formula; symmetry; case; functional; work function [eV]
CoWTe4; P21/m; (11-2) surface; ML-r²SCAN; 4.75
Zr12TaIn3; P4/mmm; (102) surface; ML-r²SCAN; 3.76